Predictions of a model fitted to DFT for materials that may not exist

When Fe2Si6Sn3As2O23 (101) (Pnma, orthorhombic) (from the bulk band edges) is calculated with ML-HSE06, the VBM depth below vacuum is 6.38 eV.